Approximate values: calculated results with some random noise added.

The partitioning energy (bulk AlN minus bulk GaN) obtained with approximate hybrid DFT (HSE06) for interstitial Cu at the AlN/GaN(0001) interface (impurity sheet density 2.85×10¹⁴ cm⁻²) is about 0.64 eV.
In the case of Lu on Hf's site next to interstitial Li in monoclinic HfO2 (P21/c) (remark: some electrons of Lu_Hf–Li_i(-1) may be the host's own; some electrons of Lu_Hf–Li_i(-2) may be the host's own), the transition level ε(-2/-1) measured from the VBM from approximate PBE0 is about 5.98 eV.
Note that the approximate hybrid DFT (HSE06) dopant energy at the interface relative to that in bulk Si0.25Ge0.75 for Te in place of Ge or Si at the interface of Ge on Si0.25Ge0.75(001) (1.59×10¹⁴ per cm²) (remark: the alloy is an ordered stand-in) is about -0.1 eV.
Using approximate DFT (r2SCAN), we find that the segregation energy from bulk Ge for interstitial copper at the interface of GaAs grown on (110)-oriented germanium (impurity sheet density 1.46×10¹⁴ cm⁻²) (remark: another sort of site lies lower) is about 0.0 eV.
Using approximate DFT (r2SCAN), we find that the monovacancy formation energy for diffusion of Rh-site Au via Rh vacancies in elemental rhodium is 1.97 eV.
For the electron barrier height shift of P in a void of the film (site 2, with 3 Zr and 3 Si as neighbours) at a contact of amorphous Zr0.50Si0.50 on Si, sample 2, approximate HSE06 with spin–orbit coupling yields about 0.25 eV.
